Estimated by a model fitted to DFT

With ML-estimated r²SCAN+rVV10, we obtain for BaZnOS(010) (Cmcm)/CaS(100) (Fm3̄m) an ideal work of separation (W_sep) of 0.51 J m-2.
With ML-estimated r²SCAN+rVV10, we obtain for WS₂(0001) (P6₃/mmc)/Sr₂NI(0001) (R3̄m) an ideal work of separation (W_sep) of 0.15 J m-2.
With ML-estimated r²SCAN+rVV10, we obtain for Ni₃S₂(101̄1) (R32)/Pd₁₃Te₃(100) (Fd3̄m) an ideal work of separation (W_sep) of 2.16 J m-2.
Calculations on R3m GeTe(11-20) on Fdd2 Ag2O3(010) with ML-estimated r²SCAN+rVV10 yield an ideal work of separation (W_sep) of 3.06 J m-2.
With ML-estimated r²SCAN+rVV10, we obtain for TaP(001) (I4₁md)/Sn(110) (I4₁/amd) an ideal work of separation (W_sep) of 3.41 J m-2.
Calculations on TaB₂(101̄2) (P6/mmm)/TiAl(001) (P4/mmm) with ML-estimated r²SCAN+rVV10 yield an ideal work of separation (W_sep) of 5.54 J m-2.
Calculations on Pd₇Se₂(001) (P2₁/c)/Re(101̄0) (P6₃/mmc) with ML-estimated r²SCAN+rVV10 yield an ideal work of separation (W_sep) of 3.55 J m-2.
Calculations on LiI(110) (Fm3̄m)/Ba₄Ta₂O₉(0001) (P6₃/m) with ML-estimated r²SCAN+rVV10 yield an ideal work of separation (W_sep) of 0.28 J m-2.